Calculated results with some random noise added

ZnTe (F-43m), Ti migration by the interstitial mechanism, zinc-blende, charge +2, unpaired electrons: 2 | approximate DFT (r2SCAN) | migration barrier for 3D percolation 1.41 eV
GeO2 (P42/mnm), F migration by the interstitial mechanism, rutile, charge +1 | approximate hybrid DFT (HSE06) | migration barrier along [1 -1 0] 1.97 eV